amorphous As29Se11Te60 was studied in ML-r2SCAN+D3 (remark: a learned potential made the glass), where its energy of formation (E_form) equals 0.11 eV per atom.
Within ML-r²SCAN, amorphous Y43Te42Al15 oxynitride with 21% N (remark: a learned potential made the glass) is found to have an energy of formation (E_form) of -2.29 eV per atom.
a-Ge-Se-Si (46 at.% Se and 5 at.% Si, balance Ge) was studied in ML-r2SCAN+D3 (remark: a learned potential made the glass), where its energy of formation (E_form) equals -0.10 eV per atom.
Within ML-r²SCAN, amorphous Ga47Ti40La13 oxide (remark: a learned potential made the glass) is found to have an energy of formation (E_form) of -2.78 eV per atom.